Approximate values from a learned model for possibly hypothetical materials (not calculations):

| formula | symmetry | case | functional | remark | acceptor ionization energy (0/-1) [eV] |
|---|---|---|---|---|---|
| Al₂K₃As₃ | No. 11 | C substituting for As | ML-HSE06 | further charges may be stable | 0.48 |